Learned estimates of DFT results for known or invented materials

ZnBi2As [P4mm] by ML-DFT (r2SCAN) -> formation energy 0.1 eV/atom
Al2SiO5 [C2/c] by ML-hybrid DFT (HSE06) -> formation energy -3.0 eV/atom
Y8AsP3S4 [R-3m] by ML-r²SCAN+rVV10 -> formation energy -2.2 eV/atom
CaLa4Ga5 [P4/mmm] by ML-DFT (r2SCAN) -> formation energy -0.6 eV/atom
CsK2AgO2 [Cmm2] by ML-r²SCAN+rVV10 -> formation energy -1.1 eV/atom
KHfThP3 [Immm] by ML-DFT (r2SCAN) -> formation energy -1.2 eV/atom
Y2Hf3ScSi4B8 [Immm] by ML-DFT (r2SCAN) -> formation energy -0.8 eV/atom
Ba2Sr2Ni8MoV7O32 [P1] by ML-r²SCAN+U -> formation energy -2.3 eV/atom
Sb2GeS4 [R-3m] by ML-r²SCAN+rVV10 -> formation energy -0.2 eV/atom
Sr6As2NBr3 [C2/m] by ML-r²SCAN+rVV10 -> formation energy -1.7 eV/atom
ScAuGa2 [Cmcm] by ML-DFT (r2SCAN) -> formation energy -0.6 eV/atom
Zn20H16N2O8 [P-1] by ML-r²SCAN+rVV10 -> formation energy -0.6 eV/atom
K2TlAgTe2 [Pnma] by ML-r²SCAN+rVV10 -> formation energy -0.8 eV/atom
Ta10H17Se5NO [P21] by ML-r²SCAN+rVV10 -> formation energy -0.5 eV/atom
Ge16H13ClO2 [P21] by ML-r²SCAN+rVV10 -> formation energy -0.2 eV/atom
C9H15NOS [P-1] by ML-r²SCAN+rVV10 -> formation energy -0.2 eV/atom
BaLa2Nb2CrN5 [R3m] by ML-r²SCAN+rVV10 -> formation energy -1.2 eV/atom
FeCo2Si3 [P212121] by ML-DFT (r2SCAN) -> formation energy -0.4 eV/atom
Pb2(CO3)(S2O3) [Pnma] by ML-DFT (r2SCAN) -> formation energy -1.3 eV/atom
ordered Cd0.25Zn0.75Se [C2] by ML-r²SCAN+rVV10 -> formation energy -0.8 eV/atom
TiMg8Hg2MoTe12 [P1] by ML-r²SCAN+rVV10 -> formation energy -0.7 eV/atom
Bi4Al7CrS18 [P2] by ML-r²SCAN+U -> formation energy -0.9 eV/atom
KRuP [P4/nmm] by ML-DFT (r2SCAN) -> formation energy -0.6 eV/atom
Ce2Pd3AuGe4 [P-4m2] by ML-DFT (r2SCAN) -> formation energy -0.8 eV/atom